Machine-learning estimates, not calculations

compound  symmetry  system  functional  remark  result
HfO2  Pca21  Be on Hf's site next to interstitial K  ML-HSE06  shallow levels aren't counted  (−/+) charge transition level below the CBM 4.86 eV
4H-carborundum  -  silicon-on-carbon antisite neighboring an antimony-for-carbon substitution  surrogate HSE06  shallow levels aren't counted  (2+/3+) charge transition level below the CBM 3.02 eV